Approximate values from a learned model for materials that may not exist:

Task: estimate the ML-r²SCAN result for LiCu2AsTeS3 (space group P-6m2).
Answer: bulk modulus 52 GPa

Task: estimate the ML-r²SCAN+rVV10 result for KNaPtF6 (space group P312).
Answer: bulk modulus 31.6 GPa

Q: What does ML-r²SCAN give for CoPt4Cu3 (space group R-3m)?
A: The bulk modulus is 221 GPa.

Task: estimate the ML-r²SCAN result for Ba2SrSi18Pd18 (space group P3m1).
Answer: bulk modulus 120 GPa